Estimated by a model fitted to DFT

{"compound": "ZnO", "system": "indium-carbon pair (In_Zn–C_Zn)", "method": "ML-predicted HSE06", "pair binding energy (C_Zn•• + In_Zn• -> (C_Zn–In_Zn)•••, > 0 is attractive) [eV]": -0.6}
{"compound": "wurtzite AlN", "space_group": "P63mc", "system": "Fe on Al's site next to interstitial N", "method": "surrogate HSE06", "pair binding energy (EF = Ev + Eg/2, > 0 is attractive) [eV]": 1.05}
{"compound": "monoclinic HfO₂", "system": "molybdenum-barium pair (Mo_Hf–Ba_Hf)", "method": "surrogate HSE06", "pair binding energy (neutral defects, > 0 is attractive) [eV]": 4.01}
{"compound": "rhombohedral LaAlO₃", "system": "manganese-germanium pair (Mnᵢ–Ge_Al)", "method": "surrogate HSE06", "pair binding energy (Ge_Al× + Mnᵢ′ -> (Ge_Al–Mnᵢ)′, > 0 is attractive) [eV]": 0.35}
{"compound": "C", "space_group": "Fd-3m", "system": "P on C's site next to interstitial N", "method": "ML-predicted HSE06", "pair binding energy (P_C• + Nᵢ× -> (P_C–Nᵢ)•, > 0 is attractive) [eV]": 0.04}
{"compound": "monoclinic ZrO₂", "space_group": "P2₁/c", "system": "magnesium-arsenic pair (Mg_Zr–As_O)", "method": "ML-predicted HSE06", "pair binding energy (As_O••••• + Mg_Zr′′ -> (As_O–Mg_Zr)•••, > 0 is attractive) [eV]": 3.88}
{"compound": "antiferrodistortive SrTiO₃", "system": "yttrium-nickel pair (Y_Sr–Ni_Ti)", "method": "estimated HSE06", "pair binding energy (Ni_Ti× + Y_Sr• + h⁺ -> (Ni_Ti–Y_Sr)••, > 0 is attractive) [eV]": 0.07}
{"compound": "bixbyite In₂O₃", "space_group": "Ia-3", "system": "interstitial vanadium paired with an iodine atom occupying an oxygen lattice site", "method": "ML-estimated HSE06", "pair binding energy (I_O• + vanadiumᵢ• -> (I_O–vanadiumᵢ)••, > 0 is attractive) [eV]": -0.2}
{"compound": "MgO", "system": "fluorine-copper pair (Fᵢ–Cuᵢ)", "method": "ML-HSE06", "pair binding energy (neutral defects, > 0 is attractive) [eV]": 5.65}
{"compound": "h-BN", "space_group": "P63/mmc", "system": "Ga on B's site next to Hf on B's site", "method": "surrogate HSE06", "pair binding energy (Ga_B× + Hf_B• -> (Ga_B–Hf_B)•, > 0 is attractive) [eV]": 0.17}
{"compound": "3C-SiC", "system": "chlorine-carbon pair (Cl_Si–C_Si)", "method": "ML-predicted HSE06", "pair binding energy (neutral defects, > 0 is attractive) [eV]": 0.88}
{"compound": "α-quartz SiO₂", "system": "potassium-copper pair (Kᵢ–Cuᵢ)", "method": "ML-predicted HSE06", "pair binding energy (neutral defects, > 0 is attractive) [eV]": 4.17}
{"compound": "2H-MoS2", "space_group": "P63/mmc", "system": "Ge on Mo's site next to Re on Mo's site", "method": "ML-HSE06", "pair binding energy (Ge_Mo′ + Re_Mo• -> (Ge_Mo–Re_Mo)×, > 0 is attractive) [eV]": 0.38}
{"compound": "CaF₂", "space_group": "Fm-3m", "system": "copper-germanium pair (Cuᵢ–Ge_Ca)", "method": "ML-predicted HSE06", "pair binding energy (Ge_Ca′′ + Cuᵢ′ -> (Ge_Ca–Cuᵢ)′′′, > 0 is attractive) [eV]": 1.22}
{"compound": "diamond cubic Si", "space_group": "Fd-3m", "system": "O on Si's site next to interstitial Cl", "method": "estimated HSE06", "pair binding energy (O_Si× + Clᵢ• -> (O_Si–Clᵢ)•, > 0 is attractive) [eV]": 2.08}
{"compound": "alpha-Al₂O₃", "system": "vacancy-tin pair (Vac_Al–Sn_Al)", "method": "ML-predicted HSE06", "pair binding energy (Sn_Al• + Vac_Al′ -> (Sn_Al–Vac_Al)×, > 0 is attractive) [eV]": 1.19}
{"compound": "InGaZnO₄", "space_group": "P2/m", "system": "phosphorus-fluorine pair (P_In–F_O), ordered arrangement of the alloy atoms", "method": "surrogate HSE06", "pair binding energy (F_O• + P_In•• -> (F_O–P_In)•••, > 0 is attractive) [eV]": -0.24}
{"compound": "ordered Hf₀.₅Zr₀.₅O₂", "space_group": "Pc", "system": "lutetium-germanium pair (Lu_Hf–Ge_Zr), ordered arrangement of the alloy atoms", "method": "ML-predicted HSE06", "pair binding energy (neutral defects, > 0 is attractive) [eV]": 0.46}
{"compound": "rutile SnO₂", "system": "lithium-phosphorus pair (Liᵢ–P_O)", "method": "estimated HSE06", "pair binding energy (EF = Ev + Eg/2, > 0 is attractive) [eV]": -0.19}
{"compound": "Ge", "system": "beryllium–vacancy pair (Vac_Ge–Be_Ge)", "method": "surrogate HSE06", "pair binding energy (p-type limit, EF = Ev, > 0 is attractive) [eV]": 0.85}
{"compound": "hexagonal La₂O₃", "system": "selenium-molybdenum pair (Se_O–Mo_La)", "method": "ML-predicted HSE06", "pair binding energy (Mo_La• + Se_O× -> (Mo_La–Se_O)•, > 0 is attractive) [eV]": 1.01}
{"compound": "2H-WSe₂", "system": "niobium-hafnium pair (Nb_W–Hf_W)", "method": "ML-HSE06", "pair binding energy (Hf_W× + Nb_W′ + h⁺ -> (Hf_W–Nb_W)×, > 0 is attractive) [eV]": 0.1}
{"compound": "β-Ga₂O₃", "system": "oxygen-nitrogen pair (Oᵢ–N_O)", "method": "ML-predicted HSE06", "pair binding energy (N_O× + Oᵢ× -> (N_O–Oᵢ)×, > 0 is attractive) [eV]": 0.65}
{"compound": "GaN", "system": "cobalt-carbon pair (Coᵢ–Cᵢ)", "method": "surrogate HSE06", "pair binding energy (Cᵢ• + Coᵢ• -> (Cᵢ–Coᵢ)••, > 0 is attractive) [eV]": 0.42}
{"compound": "GaAs", "system": "gallium-calcium pair (Ga_As–Ca_Ga)", "method": "ML-estimated HSE06", "pair binding energy (Ca_Ga′ + Ga_As′ -> (Ca_Ga–Ga_As)′′, > 0 is attractive) [eV]": -0.28}
{"compound": "alpha-SnO", "space_group": "P4/nmm", "system": "Br on O's site next to Sb on Sn's site", "method": "ML-estimated HSE06", "pair binding energy (neutral defects, > 0 is attractive) [eV]": -0.36}
{"compound": "zinc-blende ZnS", "space_group": "F-43m", "system": "copper-vacancy pair (Cuᵢ–Vac_S)", "method": "estimated HSE06", "pair binding energy (Vac_S× + Cuᵢ× -> (Vac_S–Cuᵢ)×, > 0 is attractive) [eV]": 1.71}
{"compound": "ZrSiO₄", "space_group": "I4₁/amd", "system": "nitrogen-iron pair (N_O–Fe_Si)", "method": "ML-predicted HSE06", "pair binding energy (Fe_Si• + N_O•• -> (Fe_Si–N_O)•••, > 0 is attractive) [eV]": 2.33}
{"compound": "anatase (TiO₂)", "system": "chlorine-phosphorus pair (Clᵢ–P_O)", "method": "ML-estimated HSE06", "pair binding energy (P_O••••••• + Clᵢ• -> (P_O–Clᵢ)••••••••, > 0 is attractive) [eV]": -0.28}
{"compound": "cubic Y₂O₃", "space_group": "Ia-3", "system": "lutetium-hafnium pair (Lu_Y–Hf_Y)", "method": "ML-HSE06", "pair binding energy (Hf_Y• + Lu_Y• -> (Hf_Y–Lu_Y)••, > 0 is attractive) [eV]": -0.1}
{"compound": "β-Si₃N₄", "space_group": "P6₃/m", "system": "titanium-scandium pair (Ti_Si–Sc_Si)", "method": "surrogate HSE06", "pair binding energy (neutral defects, > 0 is attractive) [eV]": 0.17}
{"compound": "zircon-type HfSiO₄", "system": "tin-scandium pair (Sn_Hf–Sc_Si)", "method": "ML-predicted HSE06", "pair binding energy (Sc_Si′ + Sn_Hf× -> (Sc_Si–Sn_Hf)′, > 0 is attractive) [eV]": 0.27}